Properties predicted by machine learning.

[ML-r2SCAN meta-GGA] non-crystalline Zr–Si–N (26 at.% Zr, 43 at.% Si and 31 at.% N, mass density 2.355 g cm⁻³) (remark: a learned potential made the glass): DC dielectric constant = 17.0
[ML-r2SCAN meta-GGA] amorphous Zn64In25Co11 oxide (remark: a learned potential made the glass): DC dielectric constant = 13.8
[ML-r2SCAN meta-GGA] non-crystalline Ge–Te–Se (22 at.% Ge, 40 at.% Te and 38 at.% Se) (remark: a learned potential made the glass): DC dielectric constant = 14.9
[ML-r2SCAN meta-GGA] a-Sn–Si–Sb (73 at.% Sn, 7 at.% Si and 20 at.% Sb) (remark: a learned potential made the glass): DC dielectric constant = 27.1
[ML-r2SCAN meta-GGA] non-crystalline Ge–Si–Se (27 at.% Ge, 24 at.% Si and 49 at.% Se) (remark: a learned potential made the glass): DC dielectric constant = 11.9
[ML-r2SCAN meta-GGA] non-crystalline zirconium yttrium hafnium oxynitride (Zr0.48Y0.28Hf0.24O0.744N0.744) (remark: a learned potential made the glass): DC dielectric constant = 25.6
[ML-r2SCAN meta-GGA] non-crystalline silicon boron calcium yttrium oxynitride (Si0.53B0.22Ca0.18Y0.07O1.177N0.332) (remark: a learned potential made the glass): DC dielectric constant = 7.44
[ML-r2SCAN meta-GGA] non-crystalline zirconium silicon hafnium niobium oxynitride (Zr0.63Si0.14Hf0.12Nb0.11O1.572N0.322) (remark: a learned potential made the glass): DC dielectric constant = 21.9
[ML-r2SCAN meta-GGA] non-crystalline Ga–Te–Se (7 at.% Ga, 36 at.% Te and 57 at.% Se) (remark: a learned potential made the glass): DC dielectric constant = 20.9
[ML-r2SCAN meta-GGA] non-crystalline ZnTeOx (Zn:Te = 84:16) (remark: a learned potential made the glass): DC dielectric constant = 13.8
[ML-r2SCAN meta-GGA] non-crystalline Ta0.72La0.15Al0.13Ox (remark: a learned potential made the glass): DC dielectric constant = 17.7
[ML-r2SCAN meta-GGA] non-crystalline Hf0.38Ba0.32La0.3Ox (remark: a learned potential made the glass): DC dielectric constant = 18.5
[ML-r2SCAN meta-GGA] non-crystalline Si0.52Ca0.22Al0.13B0.13Ox (remark: a learned potential made the glass): DC dielectric constant = 6.23
[ML-r2SCAN meta-GGA] non-crystalline Ge–Te–Se–S (16 at.% Ge, 7 at.% Te, 32 at.% Se and 45 at.% S) (remark: a learned potential made the glass): DC dielectric constant = 7.41
[ML-r2SCAN meta-GGA] non-crystalline Te0.32Ta0.32La0.23Pb0.13Ox (remark: a learned potential made the glass): DC dielectric constant = 19.5
[ML-r2SCAN meta-GGA] non-crystalline In0.56Si0.27Mg0.17Ox (remark: a learned potential made the glass): DC dielectric constant = 11.7